# Estimates from a network trained on simulations

[ML-r²SCAN+rVV10 and r²SCAN] BeIn₂Se₂S₂ in Cccm: strongest infrared line = 487 cm-1
[ML-r²SCAN and HSE06] Sr₆RuN₅ in Cmcm: strongest infrared line = 619 cm-1